Approximate values: calculated results with some random noise added.

If you need the valence band step from KNdTe2 to ZnSb for ZnSb(010) deposited on KNdTe2(0001) (remark: 4f levels left out), approximate r²SCAN+rVV10 with HSE06 band edges gives about -0.44 eV.
Question: For the V_{O}–C_{O} pair in monoclinic Ga2O3, what is the (0/-2) thermodynamic transition level above the valence band edge in approximate r2SCAN meta-GGA? Answer: about 2.52 eV.
Note on Sn hopping between interstitial positions in polar orthorhombic HfO2 (Pca21, #29, +4 charge state) (remark: r2SCAN's barrier changed by +0.41 eV from the smaller supercell to the larger, so it may not be converged in the cell's size): two-dimensional migration barrier ΔEm in the (0 1 0) plane (upper limit) with approximate r2SCAN meta-GGA is 2.90 eV.
The valence band step from Ge to Si0.125Ge0.875 for the SiGe (87.5% Ge)/Ge heterojunction, (001) orientation, at the in-plane lattice constant of Ge0.90625Sn0.09375, according to approximate HSE06 + SOC, is about -0.10 eV.
What does approximate HSE06 hybrid DFT give for the metastable (-1/-2) thermodynamic transition level below the conduction band edge of Al on Ti's site next to Mg on Ti's site in rutile TiO2 (P42/mnm) (remark: sensitive to the host's soft mode)? 1.88 eV.
Result for Al migration by the interstitial mechanism in ZnS (F-43m, zinc-blende, charge +1), approximate HSE06 hybrid DFT level, Em (3D): about 1.06 eV.
The approximate r²SCAN+rVV10 with HSE06 band edges prediction for the valence band step from BAs to TiCoSb of TiCoSb(110) deposited on BAs(110) is about -0.7 eV.
If approximate HSE06 hybrid DFT is used for the O_{i}–O_{i} pair in monoclinic InGaZnO4 (P2/m, #10, chemically ordered alloy), the resulting Eb for neutral defects (energy cost of separating the pair) is about -0.24 eV.
The monovacancy formation energy for Zn migration by the vacancy mechanism in Rh (Fm-3m, fcc, on Rh's site, paired with a vacancy of Rh), according to approximate r2SCAN meta-GGA, is 1.5 eV.
For a system consisting of C on O's site next to C on O's site in alpha-Al2O3 (R-3c) (remark: a level of C_O–C_O may be missing), the approximate HSE06 hybrid DFT metastable (-2/-3) thermodynamic transition level above the valence band edge is 6.0 eV.
The approximate r2SCAN meta-GGA (0/-1) thermodynamic transition level above the valence band edge for the V_{C}–Mg_{Si} pair in 4H-SiC is about 1.8 eV.
